# A fitted model's guesses

ML-r2SCAN meta-GGA run on CuPd2Lu (Pnma, orthorhombic) finished: plasma frequency = 3.58 eV
ML-r2SCAN meta-GGA run on Rh5TaSi4 (P4/m), (110) surface finished: electron work function = 4.72 eV
ML-r2SCAN meta-GGA run on elemental tin (I41/amd, tetragonal), Hf in dilute solid solution finished: solution energy E_sol (elemental solute reference) = 0.70 eV
ML-r²SCAN with HSE06 band edges run on YNi3 contact to 4H-SiC(0001) (remark: this method failed a lab check) finished: φBn = 1.40 eV